glassy (Ta2O5)0.449(PbO)0.29(ZnO)0.261 was studied in ML-r²SCAN+rVV10 (remark: a learned potential made the glass), where its Young's modulus equals 71 GPa.

Within ML-r²SCAN+rVV10, glassy Ge50Si27Se23 (at.%) (remark: a learned potential made the glass) is found to have a Young's modulus of 70 GPa.

amorphous N51La49 oxide was studied in ML-r²SCAN+rVV10 (remark: a learned potential made the glass), where its Young's modulus equals 56 GPa.

glassy Ge61Te16Se23 (at.%) was studied in ML-r²SCAN+rVV10 (remark: a learned potential made the glass), where its Young's modulus equals 40.3 GPa.

melt-quenched amorphous Ni71Ir22Ta7 (at.%) was studied in ML-r2SCAN meta-GGA (remark: a learned potential made the glass; the modulus is about 15% above a fully relaxed glass's), where its Young's modulus equals 148 GPa.

glassy Ge31Se30S39 (at.%) was studied in ML-r²SCAN+rVV10 (remark: a learned potential made the glass), where its Young's modulus equals 14.4 GPa.

glassy (In2O3)0.351(SiO2)0.459(TeO2)0.189 was studied in ML-r²SCAN+rVV10 (remark: a learned potential made the glass), where its Young's modulus equals 80 GPa.

Within ML-r2SCAN meta-GGA, melt-quenched amorphous Cu34Y18Al11Si37 (at.%) (remark: a learned potential made the glass; the modulus is about 15% above a fully relaxed glass's) is found to have a Young's modulus of 105 GPa.

glassy ZnO–SnO2–In2O3 (61.3 mol% ZnO, 31.2 mol% SnO2, 7.5 mol% In2O3) was studied in ML-r²SCAN+rVV10 (remark: a learned potential made the glass), where its Young's modulus equals 109 GPa.

Within ML-r²SCAN+rVV10, glassy Ge38Sb31Se31 (at.%) (remark: a learned potential made the glass) is found to have a Young's modulus of 35.3 GPa.

glassy Ge66Sb8Te15S11 (at.%) was studied in ML-r²SCAN+rVV10 (remark: a learned potential made the glass), where its Young's modulus equals 50.4 GPa.

Within ML-r²SCAN+rVV10, amorphous Al53Mg29Pb14Nb4 oxide (remark: a learned potential made the glass) is found to have a Young's modulus of 102 GPa.

amorphous Al41Hf33Si22Ti4 oxide was studied in ML-r²SCAN+rVV10 (remark: a learned potential made the glass), where its Young's modulus equals 123 GPa.

amorphous Ta49Ti32Mg19 oxide was studied in ML-r²SCAN+rVV10 (remark: a learned potential made the glass), where its Young's modulus equals 104 GPa.

glassy B67N25H8 (ρ = 2.719 g/cm³) was studied in ML-r²SCAN+rVV10 (remark: a learned potential made the glass), where its Young's modulus equals 449 GPa.

Within ML-r²SCAN+rVV10, amorphous Sn82Zn18 oxide (remark: a learned potential made the glass) is found to have a Young's modulus of 124 GPa.